These calculated values have been blurred a little, so none is exact.

Based on approximate HSE06, the association energy (Fermi level at the host's own trapped hole's level, positive means attraction) for Nb on Hf's site next to Sr on Hf's site in monoclinic HfO2 (P21/c) (remark: the host may rearrange around Nb_Hf–Sr_Hf(+2); a lower state of Nb_Hf–Sr_Hf(+2) may be missing; the host may rearrange around Sr_Hf(+2)) is estimated at about -0.6 eV.
For F on O's site next to F on O's site in bixbyite In2O3 (Ia-3), approximate PBE0 gives the association energy (F_O^• + F_O^• ⇌ (F_O–F_O)^••, positive means attraction) as about -0.37 eV.
This section concerns the Pd host with Ba solute at T = 850 K, whose solute segregation energy at the strongest trapping site in approximate r2SCAN is -2.2 eV.
This section concerns a complex of boron substituting for silicon and a silicon-on-hafnium antisite defect (B_Si–Si_Hf) in HfSiO4 (I41/amd), whose metastable ε(1+/0) − Ev in approximate PBE0 is 1.25 eV.
For the association energy (Fermi level in the middle of the gap, positive means attraction) of interstitial C next to interstitial H in diamond cubic Si (Fd-3m), approximate HSE06 yields 2.44 eV.
For the EF − Ev at the interface for a film of Co2FeAl(110) on Ga2AsP(100) [zincblende (110)] (remark: this method failed a lab check: a barrier's change between two metals on one substrate), the approximate r²SCAN+rVV10 with HSE06 band edges value is 0.81 eV.
